Surrogate-model predictions

Within estimated r2SCAN, copper migration by the interstitial mechanism in SiC [F-43m] (3C, charge 0) is found to have a migration barrier of 1.5 eV.